# Values estimated by a neural network for real and hypothetical materials (not first-principles results)

Calculations on the point defect F_O in Mg2SiO4 [Imma] (growth conditions most conducive to defect formation) with ML-r2SCAN with HSE06 band edges (remark: further charges may be stable) yield a ΔHf (EF = E_VBM + Eg/2) of 0.86 eV.

With ML-r2SCAN with HSE06 band edges, we obtain for S vacancy in LiCrHfS4 [Imma] (in the growth that favours it most) (remark: further charges may be stable) a ΔHf (EF = E_VBM + Eg/2) of 1.13 eV.

With an ML model of the study of a defect (r2SCAN, against HSE06's band edges), we obtain for the point defect Cu_Sn in TiSn7O16 [Immm] (remark: further charges may be stable) a defect formation energy for a midgap Fermi level, minimized over the allowed atomic chemical potentials of 2.31 eV.

With an ML model of the study of a defect (r2SCAN, against HSE06's band edges), we obtain for the point defect Te_i in Y2TiO5 [Pnma] (remark: further charges may be stable) a defect formation energy for a midgap Fermi level, minimized over the allowed atomic chemical potentials of 4.00 eV.

Calculations on interstitial H in Na2Al2Se3S [P-6] with an ML model of the study of a defect (r2SCAN, against HSE06's band edges) (remark: further charges may be stable) yield a defect formation energy for a midgap Fermi level, minimized over the allowed atomic chemical potentials of 1.58 eV.

Calculations on the point defect B_As in BAs [P63mc] (growth conditions most conducive to defect formation) with ML-r2SCAN with HSE06 band edges (remark: further charges may be stable) yield a ΔHf (EF = E_VBM + Eg/2) of 1.94 eV.

Calculations on the point defect V_P in Ba3P2S8 [P21/c] (growth conditions most conducive to defect formation) with ML-r2SCAN with HSE06 band edges (remark: further charges may be stable) yield a ΔHf (EF = E_VBM + Eg/2) of 1.61 eV.

With ML-r2SCAN with HSE06 band edges, we obtain for the point defect Si_Ga in ZnGa2O4 [Fd-3m] (growth conditions most conducive to defect formation) (remark: further charges may be stable) a ΔHf (EF = E_VBM + Eg/2) of -0.64 eV.

Calculations on the point defect H_i in TaO(PO4) [P4/n] (growth conditions most conducive to defect formation) with ML-r2SCAN+rVV10 with HSE06 band edges (remark: further charges may be stable) yield a ΔHf (EF = E_VBM + Eg/2) of 0.15 eV.

Calculations on the point defect Gd_Tl in TlPu2O6 [P-31m] (growth conditions most conducive to defect formation) with ML-r2SCAN with HSE06 band edges (remark: further charges may be stable) yield a ΔHf (EF = E_VBM + Eg/2) of 0.04 eV.

With ML-r2SCAN+rVV10 with HSE06 band edges, we obtain for the point defect Cd_i in BeCd3S4 [P-43m] (growth conditions most conducive to defect formation) (remark: further charges may be stable) a ΔHf (EF = E_VBM + Eg/2) of 1.55 eV.

Calculations on the point defect N_Si in ZnSiN2 [Pna21] (growth conditions most conducive to defect formation) with ML-r2SCAN with HSE06 band edges (remark: further charges may be stable) yield a ΔHf (EF = E_VBM + Eg/2) of 8.67 eV.

Calculations on the point defect Fe_i in Al2SiO5 [P-1] with an ML model of the study of a defect (r2SCAN, against HSE06's band edges) (remark: further charges may be stable) yield a defect formation energy for a midgap Fermi level, minimized over the allowed atomic chemical potentials of 4.58 eV.

Calculations on the point defect Mo_Al in Al2O3 [C2/m] with an ML model of the study of a defect (r2SCAN, against HSE06's band edges) (remark: further charges may be stable) yield a defect formation energy for a midgap Fermi level, minimized over the allowed atomic chemical potentials of 1.36 eV.

With ML-r2SCAN+rVV10 with HSE06 band edges, we obtain for the point defect O_F in Hg3SeF4 [Cc] (growth conditions most conducive to defect formation) (remark: further charges may be stable) a ΔHf (EF = E_VBM + Eg/2) of 1.09 eV.

Calculations on Al on Si's site in SrSiO3 [C2/c] (in the growth that favours it most) with ML-r2SCAN with HSE06 band edges (remark: further charges may be stable) yield a ΔHf (EF = E_VBM + Eg/2) of 0.37 eV.